## monoclinic Zr₈ON₂(1 1 0) (No. 12)
ML-DFT-r2SCAN results
DFT-r2SCAN OOH adsorption energy: 1.21 eV

## monoclinic V₃CrGa₄As₁₆(1 0 0) (No. 6)
an ML model of the study of adsorption in HSE06+D4 (starting from r2SCAN's structures) results
COOH adsorption energy (HSE06+D4): -0.77 eV

## Al2ZnGa2Ag6 (Cmmm), (100) surface
an ML model of the study of adsorption in HSE06 (starting from r2SCAN+rVV10's structures) results
HSE06 adsorption energy of H: 0.11 eV

## orthorhombic Ca₇Ti₂W₄N₃(1 1 0) (No. 44)
an ML model of the study of adsorption in HSE06 (starting from r2SCAN+rVV10's structures) results
HSE06 adsorption energy of C: 1.81 eV